ML-r²SCAN+rVV10, without spin-orbit coupling, over all directions gives LiZnBeAlSe4 (space group Pc) an electron effective mass of 0.244 m_e.

ML-HSE06+D3 predicts that C7Cl12 (space group P-1) has a predicted band gap of 4.89 eV.

ML-HSE06+SOC gives the junction between AlPSb (Sb fraction 0.1875) and AlGaAs (Al fraction 0.4375) (substrate: Ge(110)) (remark: this method failed a lab check) a hole barrier from AlP0.8125Sb0.1875 into Al0.4375Ga0.5625As of -0.20 eV.

ML-r²SCAN+rVV10 gives Ca3AgAt2Au3 (space group Pmm2) a predicted band gap of 0.00 eV.